Calculated results with some random noise added

## 4H-SiC, Be_Si–Fᵢ
approximate HSE06 hybrid DFT results
remark: the host may rearrange around Be_Si–F_i(+1); Be_Si–F_i can rearrange into a lower defect
pairing energy ((Be_Si–Fᵢ)⁺ from Be_Si⁰ + Fᵢ⁺, > 0 is attractive): 2.74 eV

## monoclinic HfO2 in P21/c, In on Hf's site next to Sn on Hf's site
approximate HSE06 hybrid DFT results
pairing energy ((In_Hf–Sn_Hf)⁰ from In_Hf⁰ + Sn_Hf⁰, > 0 is attractive): -0.18 eV

## corundum (Al₂O₃), C_O–Ge_Al
approximate HSE06 hybrid DFT results
remark: C_O–Ge_Al(+4) may not be converged; the host may rearrange around C_O–Ge_Al(+4)
pairing energy ((C_O–Ge_Al)⁴⁺ from C_O³⁺ + Ge_Al⁺, > 0 is attractive): -0.59 eV

## baddeleyite (ZrO₂), Mg_Zr–Mg_Zr
approximate HSE06 hybrid DFT results
ε(2−/4−) − E_v: 1.85 eV

## HfZrO₄ in Pc, W_Hf–V_O, ordered alloy phase
approximate HSE06 hybrid DFT results
remark: some electrons of W_Hf–v_O(-3) may be the host's own; some electrons of W_Hf(-3) may be the host's own
pairing energy ((W_Hf–V_O)³⁻ from W_Hf³⁻ + V_O⁰, > 0 is attractive): 1.92 eV

## h-BN in P6₃/mmc, C_B–O_N
approximate HSE06 hybrid DFT results
ε(2+/+) − E_v: 1.42 eV